Learned estimates of DFT results for possibly hypothetical materials.

Compound; Space group; Functional; Predicted E_gap [eV]
Y₃CrSe₆; Pnnm; ML-hybrid DFT (HSE06); 0.74
Ba₆NaLiSb₂O₁₂; P2₁2₁2₁; ML-hybrid DFT (HSE06); 4.73
Sc8As3PS4; R-3m; ML-hybrid DFT (HSE06); 0.00
Ba2LuNpO6; Fm-3m; ML-hybrid DFT (HSE06); 3.06